Estimates, from a fitted model

For each compound: ML-estimated Debye characteristic temperature [kelvin]; ML-estimated Young's modulus [GPa]; ML-estimated bulk modulus [GPa]
CoAs2F12, 230 26 20
K5Pb2O6, 250 48 42
Cu0.8Te0.2, 240 77 80
SmAs0.05P0.95S, 340 120 90
orthorhombic tin(II) metaphosphate (Fdd2, #43), 330 57 34
Sr2CuNi2As2O2, 270 110 78
Pd3Sb4, 220 90 100
Zr2Ge0.1Pd0.9, 230 100 130